1. Cr(110) on KBr(110) (rock salt structure): ML-r2SCAN+rVV10 with HSE06 band edges n-type barrier height 1.34 eV
2. Pt3Sn(111)/LaScO3(100): ML-r2SCAN+rVV10 with HSE06 band edges n-type barrier height 3.02 eV
3. Ti(0001) on PbWO4(001) (scheelite structure): ML-r2SCAN+rVV10 with HSE06 band edges n-type barrier height 1.16 eV
4. Rh(001)/BaO(110): ML-r2SCAN+rVV10 with HSE06 band edges n-type barrier height 1.01 eV